# ML estimates for real and hypothetical materials (not calculations)

ML-r2SCAN, quasi-harmonic to first order gives ThScAu2InSi (P-4m2) a r²SCAN orientation-averaged coefficient of linear thermal expansion at 300 K of 9.8 ppm/K.

ML-r2SCAN+rVV10 gives NbPd3(101) (I4/mmm) on top of InN(0001)B (P6_3mc), fit 2 (remark: this method failed a lab check) an interfacial work of separation of 4.01 J/m².

ML-r2SCAN predicts that amorphous Te19Ge12S69 (remark: a learned potential made the glass) has an ε_s of 9.2.

ML-r2SCAN+rVV10 with HSE06 band edges gives monolayer GaSe on TiTe2 (remark: this method failed a lab check) a barrier height Φ_Bn of 1.58 eV.

ML-r2SCAN gives Sr2Pd2Pt (Immm) a shear modulus of 27.8 GPa.

ML-r2SCAN gives Fr2V3As2O8 (P1) a hole eff. mass of 10.1 m₀.

ML-r2SCAN+rVV10 predicts that the Bi(0001)–single-layer ZrS3 interface has an unrelaxed separation energy per unit area of 0.31 J/m².

ML-r2SCAN+rVV10 predicts that GeP2Se4 (R3m) has an average LTC at 300 K excluding isotope scattering, from r2SCAN Boltzmann transport calculations of 1.53 W m⁻¹ K⁻¹.

ML-r2SCAN gives amorphous magnesium tantalum oxide (Mg0.5Ta0.5O1.75) (remark: a learned potential made the glass) an ε_s of 15.4.

ML-r2SCAN+rVV10 predicts that CaCuMnTe3 (P21/m) has a bulk modulus B_0 of 40.4 GPa.

ML-r2SCAN predicts that the crystalline CuTc–ZrO2 interface, with 4.5 O/nm² at the interface (remark: a learned potential made the glass; this method failed a lab check) has an effective work function of 4.78 eV.

ML-r2SCAN+rVV10 with HSE06 band edges predicts that N at the Te position (N_Te) in MgZn2Te3 (Cc) (remark: further charges may be stable) has an acceptor level (0/−) above E_v of 0.11 eV.

ML-r2SCAN gives amorphous Al72C10H18 at 2.322 g/cm³ (remark: a learned potential made the glass) an ε_s of 15.8.

ML-r2SCAN predicts that Rh5Pt6Cu (Immm) has a ΔH_f of -0.04 eV per atom.

ML-r2SCAN+rVV10 predicts that BL Nb2AgSe4 (remark: this method failed a lab check) has a work of adhesion of 0.413 J/m².

ML-r2SCAN predicts that GdPu2ScO8 (P-42_1m) has a shear modulus of 70 GPa.

ML-r2SCAN+rVV10 gives SmPtGeBr7 (P-1) a CBM effective mass of 1.45 m₀.

ML-r2SCAN+rVV10 predicts that amorphous germanium titanium silicon niobium oxide (Ge0.42Ti0.28Si0.25Nb0.05O2.025) (remark: a learned potential made the glass) has a formation energy of -2.50 eV per atom.

ML-r2SCAN+rVV10 predicts that Ba2PaCrS6 (P21/c) has a ΔH_f of -1.95 eV per atom.

ML-HSE06 predicts that Cd5Cr18Ni54 (Cm) has an estimated band gap E_g of 0.00 eV.

an ML model of the study of a defect (r2SCAN, against HSE06's band edges) gives P at the Se position (P_Se) in ZnSe (P6_3mc) (remark: further charges may be stable) a defect formation energy at mid-gap under the most favorable growth conditions of 0.37 eV.

ML-r2SCAN+U predicts that BaMn2P2O8 (I4_1/acd) (remark: without LO-TO splitting) has a highest optical phonon frequency at Γ of 1123 cm⁻¹.

ML-r2SCAN gives the (31-2) face of Ag2BaO2 (C2/c) (from the bulk band edges) an ionization potential of 4.19 eV.

ML-HSE06 gives Na2SbF5 (Cmcm) an electronic dielectric constant of 2.15.